These calculated values have been blurred a little, so none is exact.

Estimated band offset VBM(CdGeAs2) − VBM(BaTiO3) for the CdGeAs2(110) [I-42d]/BaTiO3(110) [P4mm] heterojunction (approximate r²SCAN+rVV10 with HSE06 band edges): 3.6 eV.
The approximate r²SCAN+rVV10 with HSE06 band edges value of the band offset VBM(ZnSe) − VBM(HfS3) for the ZnSe(110) [F-43m]/HfS3(001) [P21/m] heterojunction is 0.31 eV.
Method: approximate r²SCAN+rVV10 with HSE06 band edges; property: band offset VBM(LaAlO3) − VBM(GaSb); structure: the LaAlO3(110) [Pm-3m]/GaSb(110) [F-43m] heterojunction; value: -3.60 eV.
Turning to the Ba2OTe(001) [P4/nmm]/Ga2AsP(001) [P-4m2] [zincblende (100)] heterojunction, the approximate r²SCAN+rVV10 with HSE06 band edges band offset VBM(Ba2OTe) − VBM(Ga2AsP) amounts to -0.88 eV.
Approximate r²SCAN+rVV10 with HSE06 band edges band offset VBM(HfS3) − VBM(CdZnTe2) for the HfS3(001) [P21/m]/CdZnTe2(112) [P-4m2] [zincblende (110)] heterojunction: -1.52 eV.
The approximate r²SCAN+rVV10 with HSE06 band edges prediction for the band offset VBM(RuGe) − VBM(Cs2P3) of the RuGe(100) [P213]/Cs2P3(001) [Fmmm] heterojunction is 0.4 eV.
In approximate r²SCAN+rVV10 with HSE06 band edges, the band offset VBM(BeO) − VBM(BiSe2) associated with the BeO(10-10) [P63mc]/BiSe2(10-1) [C2/m] heterojunction is -2.6 eV.
The approximate r²SCAN+rVV10 with HSE06 band edges prediction for the band offset VBM(ZnGeN2) − VBM(InGa3N4) of Pna21 ZnGeN2(010) on Cm InGa3N4(010) [wurtzite (11-20)] is about -0.32 eV.
For the band offset VBM(BiScO3) − VBM(Ag2SeO4) for the BiScO3(010) [Cc]/Ag2SeO4(011) [Fddd] heterojunction, the approximate r²SCAN+rVV10 with HSE06 band edges value is about -0.21 eV.
